# Surrogate-model predictions (not simulated directly)

[ML-DFT (r2SCAN)] Cu3InSiSe5 (space group Cc), (110) surface: surface energy per unit area = 0.34 J/m2
[ML-DFT (r2SCAN)] Ba4S5Sn (space group Cm), (11-1) face: surface energy per unit area = 0.38 J/m2
[ML-r²SCAN+rVV10] B3H12N (space group Cmcm), (101) face: surface energy per unit area = 0.13 J/m2
[ML-r²SCAN+U] Mn3O8Sr2 (space group C2/m), (110) face: surface energy per unit area = 0.96 J/m2
[ML-DFT (r2SCAN)] C3Nb4Pb2 (space group P-3m1), (01-12) face: surface energy per unit area = 1.20 J/m2
[ML-r²SCAN+rVV10] CsO4Zr5 (space group P6_3cm), (11-20) face: surface energy per unit area = 1.20 J/m2
[ML-DFT (r2SCAN)] Al3CuIr12Te16 (space group Immm), (110) face: surface energy per unit area = 0.69 J/m2
[ML-DFT (r2SCAN)] SrAuSn4 (space group Cmcm), (150) surface: surface energy per unit area = 0.45 J/m2
[ML-r²SCAN+rVV10] AlGaGe2HfTe (space group Pmma), (010) face: surface energy per unit area = 0.31 J/m2
[ML-r²SCAN+rVV10] Mo4Te3 (space group Pmm2), (010) surface: surface energy per unit area = 0.21 J/m2
[ML-DFT (r2SCAN)] Lu3Si (space group P63/mmc), (30-31) surface: surface energy per unit area = 1.22 J/m2
[ML-r²SCAN+rVV10] BaS6Sr5 (space group Fmm2), (113) face: surface energy per unit area = 0.60 J/m2
[ML-DFT (r2SCAN)] Mo3N6Ta (space group P6_3/mcm), (11-22) face: surface energy per unit area = 2.08 J/m2
[ML-r²SCAN+rVV10] PtIn2Te5 (space group P-3), (0001) surface: surface energy per unit area = 0.17 J/m2
[ML-DFT (r2SCAN)] Ca2LaNaSe5Sn (space group P1), (010) face: surface energy per unit area = 0.42 J/m2
[ML-r²SCAN+rVV10] BeCu2S2SnTe2 (space group C2), (001) face: surface energy per unit area = 0.57 J/m2